Compound; Space group; System; Method; Result
Ba5La3Sc15B; P-3m1; -; ML-DFT (r2SCAN); longitudinal sound velocity 3.69 km s⁻¹
La₂IrPdRh₂; #38; -; ML-DFT (r2SCAN); optical reflectivity R at 550 nm 56.0 %
LuInPdO₄; #74; temp. 300 K; ML-DFT (r2SCAN); median heat-carrier lifetime 39.0 ps
Fm-3m TiN(100) on I41/amd WB(112); -; -; ML-r2SCAN+rVV10; contact potential difference (CPD) -1.94 eV
Pt4Cu2Al5; Pm; -; ML-DFT (r2SCAN); visible light transmission (VLT) through a 10 nm film 30.6 %
Sm₈Zn₄Fe₂O₁₇; #190; -; ML-r2SCAN shifted to the HSE06 gap; direct absorption coefficient at 589 nm 0.1 per μm
Sr₆PdAg; #163; -; ML-DFT (r2SCAN); interband ε2 at 1.5 eV 13.2
Zn₃(PO₄)₂; #41; -; ML-r2SCAN+U; Young's modulus (Y) 73 GPa